ML-HSE06 + spin-orbit coupling gives the InP0.8125As0.1875/ZnTe0.6875S0.3125 interface, pseudomorphic on InP(001) (remark: this method failed a lab check) a conduction-band edge of ZnS0.3125Te0.6875 above that of InAs0.1875P0.8125 of 0.73 eV.

ML-HSE06 + spin-orbit coupling gives the InSb/Cd0.5Hg0.5Te interface, pseudomorphic on In0.125Al0.875Sb(001) (remark: this method failed a lab check) a conduction-band edge of Hg0.5Cd0.5Te above that of InSb of -0.20 eV.

ML-HSE06 + spin-orbit coupling predicts that the Ga0.875In0.125Sb/Al0.5625In0.4375As interface, pseudomorphic on CdS0.75Te0.25(001) (remark: this method failed a lab check) has a conduction-band edge of In0.4375Al0.5625As above that of In0.125Ga0.875Sb of -0.19 eV.

ML-HSE06 + spin-orbit coupling predicts that the Zn0.3125Hg0.6875Te/Mg0.75Cd0.25Te interface, pseudomorphic on MgS0.0625Te0.9375(001) (remark: this method failed a lab check) has a conduction-band edge of Cd0.25Mg0.75Te above that of Hg0.6875Zn0.3125Te of 1.39 eV.

ML-HSE06 + spin-orbit coupling gives the GaSb0.25As0.75/Al0.5In0.5As interface, pseudomorphic on GaAs(001) (remark: this method failed a lab check) a conduction-band edge of In0.5Al0.5As above that of GaAs0.75Sb0.25 of 0.08 eV.

ML-HSE06 + spin-orbit coupling predicts that In0.4375Al0.5625As/InAs on In0.875Al0.125As(001) (remark: this method failed a lab check) has a conduction-band edge of InAs above that of In0.4375Al0.5625As of -0.72 eV.

ML-HSE06 + spin-orbit coupling predicts that the Sn0.0625Ge0.9375/Hg0.1875Zn0.8125S0.5Se0.5 interface, pseudomorphic on GaAs(001) (remark: this method failed a lab check) has a conduction-band edge of Hg0.1875Zn0.8125S0.5Se0.5 above that of Ge0.9375Sn0.0625 of -0.12 eV.

ML-HSE06 + spin-orbit coupling predicts that Al0.9375Ga0.0625As0.125P0.875/In0.5625Al0.4375P on GaAs(001) (remark: this method failed a lab check) has a conduction-band edge of In0.5625Al0.4375P above that of Al0.9375Ga0.0625As0.125P0.875 of 0.43 eV.

ML-HSE06 + spin-orbit coupling predicts that the Ga0.8125In0.1875As/Al0.9375Ga0.0625As0.625Sb0.375 interface, pseudomorphic on In0.875Al0.125As(001) (remark: this method failed a lab check) has a conduction-band edge of Al0.9375Ga0.0625As0.625Sb0.375 above that of In0.1875Ga0.8125As of 0.82 eV.

ML-HSE06 + spin-orbit coupling gives In0.5625Ga0.4375As0.0625P0.9375/In0.0625Al0.9375As on GaAs(110) (remark: this method failed a lab check) a conduction-band edge of In0.0625Al0.9375As above that of In0.5625Ga0.4375As0.0625P0.9375 of 0.02 eV.

ML-HSE06 + spin-orbit coupling gives the CdSe0.125S0.875/In0.4375Al0.375Ga0.1875As interface, pseudomorphic on InP(001) (remark: this method failed a lab check) a conduction-band edge of In0.4375Al0.375Ga0.1875As above that of CdS0.875Se0.125 of 0.37 eV.

ML-HSE06 + spin-orbit coupling gives the AlP0.125As0.875/Ga0.75Al0.25As interface, pseudomorphic on GaAs(001) (remark: this method failed a lab check) a conduction-band edge of Al0.25Ga0.75As above that of AlAs0.875P0.125 of 0.15 eV.